{"formula": "(10-11)-oriented InLaF6 surface", "sg": "No. 148", "xc": "ML-r2SCAN", "ionization energy [eV]": 9.05}